Task: estimate the ML-r²SCAN+D3 result for Ge₁₇Se₅₁Te₃₂ glass (remark: a learned potential made the glass).
Answer: predicted band gap excluding tail states 1.3 eV

Q: What does ML-r²SCAN with HSE06 band edges give for the Ge vacancy (V_Ge) in Cs₅Ge₂TeS₆ in #2 (at the allowed chemical potentials that minimize its formation energy) (remark: further charges may be stable)?
A: The formation energy with the Fermi level at midgap is 1.1 eV.